Properties predicted by machine learning for materials that may not exist (not first-principles results)

When a tetragonal barium orthostannate (001)/orthorhombic lead chloride (001) junction is calculated with ML-r2SCAN+rVV10 (remark: this method failed a lab check), the work of separation is 0.64 J/m^2.
When Si₂H₈AgAsF₆N₂ [Pnma] is calculated with ML-r2SCAN+rVV10, the heat of formation is -1.45 eV/atom.
We ran ML-r2SCAN+rVV10 with HSE06 band edges on scandium trialuminide (111) on top of lanthanum scandate (010) (orthorhombic perovskite type) and found that its n-type barrier height is 2.31 eV.
We ran ML-r2SCAN+rVV10 on amorphous P65Ta35 oxide (remark: a learned potential made the glass) and found that its Young modulus is 67 GPa.
When Ca3SeS2 [P-1] is calculated with ML-r2SCAN, the εs is 11.2.
We ran ML-r2SCAN on a (100)-oriented surface of PdAgSn [Imm2] and found that its work function φ is 4.50 eV.
We ran ML-r2SCAN with hybrid band edges on 4H-SiC with an a-ScO₁.₀₉N₀.₂₇ overlayer (remark: a learned potential made the glass; this method failed a lab check) and found that its electron tunneling barrier is 0.17 eV.
When the (01-12) surface of Y2Ga3Mo [R-3m] is calculated with ML-r2SCAN+rVV10, the work function φ is 3.56 eV.
When Ni₂RuInC [P4/mmm] is calculated with ML-r2SCAN, the ħω_p is 3.62 eV.
When interstitial H in W2SeS3 [Pm] is calculated with ML-DD-RSH-CAM (remark: further charges may be stable), the acceptor ionization energy (0/-) is 1.31 eV.
We ran ML-r2SCAN+rVV10 with HSE06 band edges on Pmn21 Cu2ZnSiS4(010) on I4/mmm Ba4Sb2O(101) and found that its VBO (Cu₂ZnSiS₄ − Ba₄Sb₂O) is -1.80 eV.
We ran ML-r2SCAN on Sc₆CoCu [I4/mmm] and found that its heat of formation is -0.09 eV/atom.
We ran ML-r2SCAN on a (100)-oriented surface of SrHfF₆ [P2₁/c] and found that its E_vac − E_VBM is 9.64 eV.
We ran ML-r2SCAN+rVV10 on a (110)-oriented surface of Y₃SiC [Pm3̄m] and found that its γ_surf is 1.37 J/m^2.
We ran ML-r2SCAN on a (100)-oriented surface of CaAgZnGe₂ [I4̄m2] and found that its γ_surf is 0.85 J/m^2.
When the La_Rb defect in rubidium tungstate [C2/m] is calculated with ML-HSE06 (remark: further charges may be stable), the (+/0) level relative to the valence band maximum is 5.22 eV.
We ran ML-r2SCAN+rVV10 on I4/mmm SnF4(001) on F-43m CdTe(110) (remark: this method failed a lab check) and found that its work of separation is 0.22 J/m^2.
When a (100)-oriented surface of CuPt₃ [P4/mmm] is calculated with ML-r2SCAN, the work function φ is 5.21 eV.
We ran ML-r2SCAN on a (101̄)-oriented surface of germanium monoxide [P2₁/c] and found that its γ_surf is 0.23 J/m^2.
When the (112) surface of Ba4Sn2P2Pd5Pt5 [P4/mmm] is calculated with ML-PBEsol, the work function φ is 3.40 eV.
When amorphous Si87Co13 oxide is calculated with ML-r2SCAN with HSE06's shift (remark: a learned potential made the glass; this method failed a lab check), the estimated optical gap E_opt from Tauc extrapolation is 5.28 eV.
We ran ML-r2SCAN+rVV10 on the (10-3) surface of Zn2Te2Se6 [Pc] and found that its γ_surf is 0.33 J/m^2.
When rhenium(0001) on top of thorium dioxide (111) (fluorite type) is calculated with ML-r2SCAN+rVV10 with HSE06 band edges, the n-type barrier height is 2.26 eV.
When a (131)-oriented surface of CsY₃Se₅ [Fmm2] is calculated with ML-r2SCAN+rVV10, the γ_surf is 0.56 J/m^2.
When the Si₀.₉₀₆₂₅Sn₀.₀₉₃₇₅/aluminum arsenide heterojunction, coherently strained to (001)-oriented In₀.₃₄Al₀.₆₆As is calculated with ML-HSE06 with spin–orbit coupling (remark: this method failed a lab check), the VBO (Si₀.₉₀₆₂₅Sn₀.₀₉₃₇₅ − AlAs) is 0.59 eV.
We ran ML-r2SCAN+D3 on amorphous Ge25Te75 (remark: a learned potential made the glass) and found that its estimated gap without tail states is 0.91 eV.
We ran ML-r2SCAN+U on AlInGe₂H₂O₈ [Pmc2₁] (remark: without LO-TO splitting) and found that its highest phonon wavenumber at q = 0 (without LO–TO splitting) is 3363 cm^-1.
We ran ML-r2SCAN+rVV10 with HSE06 band edges on the fcc platinum(110)/cubic copper niobium sulfide (100) interface (remark: this method failed a lab check) and found that its n-type barrier height is 1.06 eV.
We ran ML-r2SCAN+rVV10 on Cs₃Rb₉I₄Br₂Cl₆ [Cc] (remark: without LO-TO splitting) and found that its highest phonon wavenumber at q = 0 (without LO–TO splitting) is 164 cm^-1.
We ran ML-r2SCAN on VNi₂HPt₄Rh [I4/mmm] and found that its K0 is 244 GPa.
When Ag3AlSe3 [P21/c] is calculated with ML-r2SCAN, the electronic contribution to the dielectric constant from r2SCAN is 7.73.
When C₁₀H₂₀O₇ [P1̄] is calculated with ML-r2SCAN+rVV10, the shear modulus G is 7.6 GPa.